Working with Os8Ir? Remember its ML-estimated modulus of rigidity is 270 GPa.